Compound	Symmetry	Functional	Estimated band gap [eV]
PbCu(SO₄)(OH)₂	P2₁/m	ML-r2SCAN+U	2.42
Rb₂Sr₃Ni₂P₄	I4₁/amd	ML-r2SCAN+rVV10	0.00